Surrogate-model predictions

With surrogate r²SCAN+rVV10, we obtain for Pbam Y4C5(110) on Pnma Ni2Si(100) a work of separation of 2.98 J/m².

With surrogate r²SCAN+rVV10, we obtain for the tetragonal V₅Si₃(100)/bcc Ta(110) interface a work of separation of 4.58 J/m².

With surrogate r²SCAN+rVV10, we obtain for the CsCl-type SmRh(110)/tetragonal Fe₂B(101) interface a work of separation of 3.37 J/m².

Calculations on the cubic NbO(100)/triclinic Nb₂Se₉(001) interface with surrogate r²SCAN+rVV10 (remark: this method failed a lab check: work of separation) yield a work of separation of 2.67 J/m².

With surrogate r²SCAN+rVV10, we obtain for P6/mmm YSi2(11-20) on P63/m Nb3Se4(10-10) a work of separation of 1.28 J/m².

Calculations on Pnma ZrGe(110) on I4/mcm Mo2B(001) with surrogate r²SCAN+rVV10 yield a work of separation of 3.65 J/m².

With surrogate r²SCAN+rVV10, we obtain for P63/mmc C(0001) on I-42d AgGaSe2(101) (remark: this method failed a lab check: work of separation) a work of separation of 0.24 J/m².

Calculations on the hexagonal HfB₂(10-11)/monoclinic TaAs₂(10-1) interface with surrogate r²SCAN+rVV10 yield a work of separation of 1.97 J/m².

Calculations on the bcc Na(111)/cubic LuRh₂(111) interface with surrogate r²SCAN+rVV10 yield a work of separation of 1.7 J/m².

With surrogate r²SCAN+rVV10, we obtain for the rhombohedral Ni₃C(01-12)/orthorhombic BeSiN₂(010) interface (remark: this method failed a lab check: work of separation) a work of separation of 2.9 J/m².

Calculations on the tetragonal CuAu(001)/rhombohedral TlBiS₂(0001) interface with surrogate r²SCAN+rVV10 (remark: this method failed a lab check: work of separation) yield a work of separation of 0.74 J/m².

With surrogate r²SCAN+rVV10, we obtain for CuAu(101) on TaN-ended TaN(0001) (ε-TaN structure) (remark: this method has passed no lab check, and failed one on pairs that react) a work of separation of 1.94 J/m².

Calculations on Cmcm Hf3AlN(010) on Fm-3m Mg2Si(110) with surrogate r²SCAN+rVV10 (remark: this method failed a lab check: work of separation) yield a work of separation of 2.84 J/m².

With surrogate r²SCAN+rVV10, we obtain for the Co2Si-structured Ni₂Si(100)/Ir(001) interface (remark: this method has passed no lab check, and failed one on pairs that react) a work of separation of 4.65 J/m².

Calculations on I4/mcm Ba3SiO5(112) on P-43m Cu3VS4(110) with surrogate r²SCAN+rVV10 yield a work of separation of 1.2 J/m².

Calculations on the cubic SrTl(110)/cubic BaZrO₃(110) interface with surrogate r²SCAN+rVV10 (remark: this method failed a lab check: work of separation) yield a work of separation of 1.43 J/m².